These calculated values have been blurred a little, so none is exact

approximate HSE run on diamond (carbon), tin–hydrogen complex (Sn_C–H_i) finished: complex binding energy ((Sn_C–H_i)[−] formed from Sn_C[0] + H_i[−], energy released on pairing) = 0.1 eV
approximate HSE run on HfO2 (space group Pca21), Zr on Hf's site next to interstitial O finished: complex binding energy (Fermi level at the conduction band minimum, energy released on pairing) = -0.39 eV
approximate HSE run on cubic yttrium(III) oxide (space group Ia-3, cubic), fluorine–nitrogen complex (F_O–N_O) finished: complex binding energy ((F_O–N_O)[2−] formed from F_O[−] + N_O[−], energy released on pairing) = 0.02 eV
approximate HSE run on aluminum nitride, yttrium–vacancy complex (Y_Al–Va_Al) (remark: Y_Al–v_Al can rearrange into a lower defect) finished: (0/−) CTL above the VBM = 1.62 eV
approximate HSE run on zinc-blende Si0.5Ge0.5, phosphorus–vacancy complex (P_Si–Va_Ge), chemically ordered alloy (remark: P_Si–v_Ge(+1) can rearrange into a lower defect; P_Si–v_Ge(0) can rearrange into a lower defect; at or just beyond a band edge in HSE06) finished: (+/0) CTL above the VBM = 0.13 eV
approximate r²SCAN run on CaF2 (space group Fm-3m), Be migration by the interstitial mechanism, fluorite-type, charge +2 finished: migration energy (Em) for three-dimensional transport = 1.07 eV
approximate HSE run on m-zirconium oxide, niobium–silicon complex (Nb_Zr–Si_Zr) finished: (2+/+) CTL above the VBM = 0.45 eV
approximate HSE run on indium(III) phosphide, selenium–vacancy complex (Se_P–Va_In) (remark: Se_P–v_In can rearrange into a lower defect; v_In can rearrange into a lower defect) finished: complex binding energy ((Se_P–Va_In)[2−] formed from Se_P[+] + Va_In[3−], energy released on pairing) = 1.11 eV
approximate HSE run on tetragonal stannous oxide, fluorine–yttrium complex (F_O–Y_Sn) (remark: F_O–Y_Sn(0) has rearranged away from the named sites) finished: complex binding energy ((F_O–Y_Sn)[0] formed from F_O[+] + Y_Sn[+] + 2 e⁻, energy released on pairing) = 0.87 eV
approximate HSE run on β-silicon nitride (space group P63/m, hexagonal), magnesium–vacancy complex (Mg_Si–Va_N) finished: complex binding energy (neutral pair from neutral constituents, energy released on pairing) = 4.66 eV
approximate HSE run on theta-aluminium oxide, silicon–vacancy complex (Si_Al–Va_O) finished: complex binding energy ((Si_Al–Va_O)[−] formed from Si_Al[−] + Va_O[0], energy released on pairing) = 1.35 eV
approximate r²SCAN run on tetragonal hafnium orthosilicate (space group I41/amd, tetragonal), sodium diffusing interstitially, zircon-type, q=+1 finished: ΔEm ([0 0 1] direction) = 0.22 eV